Estimates, from a fitted model

# ML-estimated c-axis lattice constant [Å]; ML-estimated shear modulus [gigapascals]
I4/mmm Ba2Cd3(PO)2 = 18.54 35.8
I-4 Si5H8O4 = 7.29 8.1
Ir0.6Co0.4 (I4/mmm, No. 139) = 7.69 159
Mg3InSe4Br (I4/mcm, No. 140) = 11.57 18.4
Hf5Ge3Pt (P6_3/mcm, No. 193) = 4.493 82
B0.5In0.5Cu2 (P6_3/mmc, No. 194) = 8.63 47.3
YGaNi (P-62m, No. 189) = 3.990 39.7
In1.95Fe0.05O3 (R-3c, No. 167) = 14.10 66
Na2GeCl6 (P6_3mc, No. 186) = 12.38 6.2
BaAlPd (P6_3/mmc, No. 194) = 8.93 18.4
FePd2 (P6_3/mmc, No. 194) = 5.16 59
SmFe2BrO4 (P4/mmm, No. 123) = 9.96 40.3
Sr3TbTe6Rh (R-3c, No. 167) = 12.00 21.6
R-3c AlRhO3 = 13.93 125
P-31m Cs2Ca2Ge2O7 = 9.69 30.5
I4/mmm EuFe2As1.27P0.73 = 11.63 42.3
R-3c Sr3YRhO6 = 11.51 65
BaZrCrAs2 (I4/mmm, No. 139) = 14.58 38.0
Gd3InFeS7 (P6_3, No. 173) = 6.13 28.8
P42/mbc Zr(MgO2)2 = 9.06 85
P63/mmc Ti0.9Al0.1 = 4.383 51
Nd0.1Er1.9Sb (I4/mmm, No. 139) = 12.03 37.7
P4/mmm CeCu4GeP8 = 9.08 50
LiSbBr6 (R3, No. 146) = 17.86 7.3